Estimates from a network trained on simulations for possibly hypothetical materials (not first-principles results)

* LaTcO5 in I4_1/amd: ML-HSE06 predicted band gap 3.18 eV
* a-GeHfOx (Ge:Hf = 77:23): ML-r2SCAN+rVV10 (remark: a learned potential made the glass) formation energy -2.15 eV/atom
* Na4AgF5 in Immm: ML-r2SCAN shear modulus 26.2 GPa
* PtTe–ML zirconium triselenide interface: ML-r2SCAN+rVV10 with HSE06 band edges (remark: this method failed a lab check) electron barrier 0.42 eV
* Mg3BiSb in P2_1/m: ML-r2SCAN static permittivity 19.2
* P4/ncc tristrontium silicate (110)/Pcca BiGaO3(001) heterojunction: ML-r2SCAN+rVV10 with HSE06 band edges valence offset (film less substrate) 0.33 eV
* I4_1md niobium phosphide (101) on a Cmcm Sr3Sn2O7(100) substrate: ML-r2SCAN+rVV10 with HSE06 band edges (remark: this method failed a lab check) electron barrier 0.17 eV
* Ni2IrPt3 in P-1: ML-r2SCAN predicted band gap 0.00 eV